Predictions of a model fitted to DFT for possibly hypothetical materials.

crystal; method; unrelaxed work of separation [J/m²]
HfN(100)–ML MoSSe (Se side down) interface; ML-r²SCAN+rVV10; 1.19
Os(0001)–ML TiS₃ interface; ML-r²SCAN+rVV10; 2.99
Td-MoTe₂–ML ZrS₂ interface; ML-r²SCAN+rVV10; 0.27
Pd(111)–ML ZrS₃ interface; ML-r²SCAN+rVV10; 1.81